The following values are all machine-learning estimates of the named functional's results, rather than calculations or measurements. Some random noise has been added.

For the aluminum-nickel pair (Al_i–Ni_i) in diamond cubic Si (Fd-3m, cubic), the binding energy of the complex (neutral defects, positive = bound) expected from ML-predicted hybrid DFT (HSE06) is about 0.78 eV.
For a system consisting of the interface between Pt(001) and ZnO(10-10) containing 7.2 C atoms per square nanometre (remark: not checked against measurements), the ML-predicted DFT (r2SCAN) relaxed adhesion energy (work per area to split the interface, minimized over which surface keeps the impurity) is about 1.0 J/m^2.
In this work, the binding energy (positive if they attract) (between neutral defects) for the gallium–niobium complex (GaSi–NbSi) in diamond cubic elemental silicon (Fd-3m, cubic) at the ML-predicted hybrid DFT (HSE06) level is 1.01 eV.
For interstitial Ti added to the vacancy-centred S3V cluster in silicon (Si), we find the ML-predicted hybrid DFT (HSE06) incremental binding energy (separate cluster and interstitial minus the combined complex, all neutral) to be about 1.7 eV.
Going by ML-predicted DFT (r2SCAN), the segregation energy per dopant atom for one O atom in an interstitial position at the interface of Si(110) with an overlayer of In (remark: an idealized interface) should be -0.63 eV.
For Sn(100)/HfSi(210) with 0.58 ML of Mn between film and substrate (remark: not checked against measurements), ML-predicted DFT (r2SCAN) gives the work of separation after relaxation as about 2.4 J/m^2.
Checked the ML-predicted r2SCAN+rVV10 relaxed separation energy per unit area for an overlayer of Bi(0001) on tungsten carbide-type TaN(10-10) with 2.17 ML of Cl at the buried interface (remark: this method has passed no lab check, and failed one on pairs that react) and got 1.30 J/m^2.
According to ML-predicted hybrid DFT (HSE06), the trapping energy (energy released when the neutral cluster binds one more neutral interstitial) for the Cr_i defect added to the dopant-decorated vacancy Al3V in Si equals about 2.15 eV.
Using ML-predicted hybrid DFT (HSE06), we find that the binding energy (neutral pair from neutral constituents, positive = bound) for the H_O–Co_i center in monoclinic HfO2 (P21/c) is 2.70 eV.
The ML-predicted hybrid DFT (HSE06) value of the attachment energy (one extra neutral interstitial joining a neutral cluster, positive if bound) for a single Ta interstitial bound to the Sb4V cluster in Ge is 1.6 eV.
With the ML-predicted hybrid DFT (HSE06) functional, the binding energy (positive if they attract) (between neutral defects) for chromium substituting for germanium paired with cobalt substituting for silicon in zinc-blende Si0.5Ge0.5 (F-43m, no. 216, chemically ordered alloy) works out to 0.96 eV.
Property: binding energy (positive if they attract) (between neutral defects); system: a cobalt–ruthenium defect pair (Co_{Ge}–Ru_{i}) in germanium; ML-predicted hybrid DFT (HSE06) value: about 1.6 eV.
In ML-predicted hybrid DFT (HSE06), the association energy for neutral defects (energy released on pairing) associated with Pd_{Ge}-Na_{i} in Ge (germanium) is 1.43 eV.
According to ML-predicted hybrid DFT (HSE06), the binding energy (drop in energy from two distant neutral defects to one neutral pair) for a pair of adjacent defects in 1L-WSe2 comprising the Na_W substitutional defect and substitutional As on the Se site equals 0.31 eV.
